Estimated by a model fitted to DFT

Within ML-estimated r2SCAN+rVV10, I4/mcm Ta2B(101) on P63/mmc NiAs(10-11) is found to have a work per unit area to separate the interface into two free surfaces of 4.15 J/m².

Within ML-estimated r2SCAN+rVV10, Ag (001) on RuO2 (100) (remark: this method has passed no lab check, and failed one on pairs that react) is found to have a reversible work per unit area to separate the interface into two free surfaces of 1.31 J/m².